bcc chromium, dilute Sr dopant; ML-r2SCAN; enthalpy of dissolution of the solute from its elemental form: 5.5 eV
InAl3As4 [Pmn21], (210) surface; ML-r2SCAN; surface formation energy: 0.7 J/m²
monolayer ZrSe2 on TaC(100); ML-r²SCAN+rVV10; work per unit area to rigidly separate the interface: 1.0 J/m²
amorphous Mg0.63Ta0.37Ox; ML-r²SCAN+rVV10 (remark: a learned potential made the glass); E: 118 GPa
(201)-oriented ordered Cs2Zr0.875Ti0.125As2 surface [P-4, tetragonal]; ML-RPBE; RPBE-calculated adsorption energy E_ads for OH: -1.2 eV
Tl2Rh3F15 [Pnma]; ML-r2SCAN; high-frequency relative permittivity: 4.0
PtAg6Au5 [Immm, orthorhombic], neutral Au vacancy defect, Au-rich; ML-r2SCAN; defect formation enthalpy ΔHf: 0.8 eV
scandium arsenide/AlGaAs2(110) metal-semiconductor junction; ML-r2SCAN; interface energy per unit area: 0.9 J/m²
(001)-oriented Sr4ZnO5 surface [P-1, triclinic], from the bulk band edges; ML-HSE06; ionization potential: 4.7 eV
Cd4Nb2O9 [P21/c], interstitial Nb, in the growth that favours it most; ML-r²SCAN with HSE06 band edges (remark: further charges may be stable); formation energy (EF = Eg/2): -0.5 eV
amorphous Sb22Ge11Se67; ML-r²SCAN+rVV10 (remark: a learned potential made the glass); E: 17 GPa
indium monoselenide (0001) [P-6m2] with an orthorhombic V3B4(001) overlayer; ML-r²SCAN+rVV10 with HSE06 band edges (remark: this method failed a lab check); n-type SBH: 0.5 eV
tin (Sn) [R-3m, rhombohedral], dilute Ga dopant; ML-r²SCAN+rVV10; enthalpy of dissolution of the solute from its elemental form: 0.4 eV
Ra5Hg3Sb [Pbam]; ML-r2SCAN; ΔHf: -0.6 eV atom⁻¹
BPH6 [Pmn21, orthorhombic]; ML-r²SCAN+rVV10; conduction-band effective mass: 0.9 m₀
Mg2Al2ZnGa4Po12 [I422, tetragonal]; ML-r²SCAN+rVV10; ΔHf: -0.3 eV atom⁻¹
Cu2BeSiSe4 [I-42m, tetragonal], P on the Si site; ML-HSE06 (remark: further charges may be stable); transition level ε(+1/0) measured from the VBM: 0.5 eV
SrGa2As2O7 [R32, rhombohedral]; ML-r2SCAN; low-frequency dielectric constant: 8
In4As3PO16 [Pna21, orthorhombic]; ML-r2SCAN; high-frequency relative permittivity: 3.4
ScGa on diamond(001); ML-r2SCAN; interface energy per unit area: 3.0 J/m²
Mn4Se3 [P63/m, hexagonal]; ML-r2SCAN; optical dielectric constant calculated with r2SCAN: 9
Na2In2GeSe2S4 [I41/a, tetragonal]; ML-r2SCAN; shear modulus: 9 GPa
ordered HgSn0.5Si0.5P2 [I-4, tetragonal], Sn-on-Hg antisite; ML-r²SCAN with HSE06 band edges (remark: further charges may be stable); transition level ε(+1/0) measured from the VBM: 1.1 eV
cadmium diphosphide (CdP2) [P43212, tetragonal], Si on the P site, in the growth that favours it most; ML-r²SCAN with HSE06 band edges (remark: further charges may be stable); formation energy (EF = Eg/2): 1.2 eV
In0.8125Ga0.1875As0.6875P0.3125/In0.25Ga0.75As on GaSb(110); ML-HSE06 + SOC (remark: this method failed a lab check); conduction-band offset (second layer minus the first layer): -0.1 eV
thallium(0001)–zirconium silicate (101) interface; ML-r²SCAN+rVV10 with HSE06 band edges; n-type SBH: 2.7 eV
KCrGe2O6 [C2/c]; ML-r²SCAN+U (remark: without LO-TO splitting); ω_max(Γ): 906 cm⁻¹
Be4SiSn2GeAs8 [Cm]; ML-r²SCAN+rVV10; shear modulus: 52 GPa
yttrium hafnate (Y2Hf2O7) [Fd-3m, cubic], O diffusing interstitially, ion charge: -2, path: the easiest; ML-HSE06 on a learned potential's paths; diffusion barrier: 1.7 eV
Th4Ge3S [R-3m, rhombohedral]; ML-r²SCAN+rVV10; shear modulus: 50 GPa
(101)-oriented NpI2Br2F surface [I-42m, tetragonal], from the bulk band edges; ML-r2SCAN; ionization potential: 6.7 eV
BaSr2PbO [P2/c, monoclinic]; ML-r²SCAN+rVV10; bulk modulus B: 41 GPa